Compound & Functional & Remark & Gravimetric density [g/cm³] \\
\hline
amorphous Mo87Al13 oxynitride with 9% N & ML-r²SCAN+rVV10 & a learned potential made the glass & 4.68 \\
amorphous La41Ti32Ta27 oxide & ML-r²SCAN+rVV10 & a learned potential made the glass & 6.21 \\
amorphous SiAlOxNy (Si:Al = 53:47, O:N = 46:54) & ML-r²SCAN+rVV10 & a learned potential made the glass & 2.98 \\
amorphous Sn36Ge24Te40 & ML-r²SCAN+rVV10 & a learned potential made the glass & 5.82 \\
amorphous YLuSrOxNy (Y:Lu:Sr = 77:19:4, O:N = 50:50) & ML-r²SCAN+rVV10 & a learned potential made the glass & 5.78 \\
amorphous In0.28Te0.72 & ML-r²SCAN+rVV10 & a learned potential made the glass & 5.73 \\
amorphous Si45Al35Ca20 oxide & ML-r²SCAN+rVV10 & a learned potential made the glass & 2.67 \\
amorphous Ti0.66Al0.23Sc0.11O1.83 & ML-r²SCAN+rVV10 & a learned potential made the glass & 3.78 \\
amorphous AlLaSiHfOxNy (Al:La:Si:Hf = 48:24:17:11, O:N = 77:23) & ML-r²SCAN+rVV10 & a learned potential made the glass & 4.83 \\
amorphous Nb68Ba32 oxide & ML-r²SCAN+rVV10 & a learned potential made the glass & 4.76 \\
amorphous Hf0.73Ge0.03Te0.24 & ML-r²SCAN+rVV10 & a learned potential made the glass & 12.13 \\
amorphous Fe0.68La0.14B0.18 & ML-DFT-r2SCAN & a learned potential made the glass & 6.89 \\
amorphous Zn0.62La0.21Y0.1Al0.07O1.19 & ML-r²SCAN+rVV10 & a learned potential made the glass & 5.58 \\
amorphous La0.4Hf0.35Zr0.25O1.8 & ML-r²SCAN+rVV10 & a learned potential made the glass & 7.09 \\
amorphous Al83Bi17 oxide & ML-r²SCAN+rVV10 & a learned potential made the glass & 4.49 \\
amorphous Sn54Te31Al15 oxide & ML-r²SCAN+rVV10 & a learned potential made the glass & 5.78 \\
amorphous Ni68W32 & ML-DFT-r2SCAN & a learned potential made the glass & 13.48 \\
amorphous Si81Ba14Sr5 oxynitride with 62% N & ML-r²SCAN+rVV10 & a learned potential made the glass & 3.42 \\
amorphous Ba0.05Sb0.62Se0.23S0.1 & ML-r²SCAN+rVV10 & a learned potential made the glass & 5.55 \\
amorphous Si0.7Ca0.16B0.14O1.77 & ML-r²SCAN+rVV10 & a learned potential made the glass & 2.36 \\
amorphous In0.19Bi0.14Si0.67 & ML-r²SCAN+rVV10 & a learned potential made the glass & 5.06 \\
amorphous PSiBOxNy (P:Si:B = 51:43:6, O:N = 85:15) & ML-r²SCAN+rVV10 & a learned potential made the glass & 2.46 \\
amorphous Fe0.41Co0.32B0.27 & ML-DFT-r2SCAN & a learned potential made the glass & 7.63 \\
amorphous Sb13As7Te41Se39 & ML-r²SCAN+rVV10 & a learned potential made the glass & 5.29 \\